## CaBe2Al7InSb10 in P1, (1-10) face, from the bulk band edges
ML-r²SCAN+rVV10 results
ionisation energy: 4.81 eV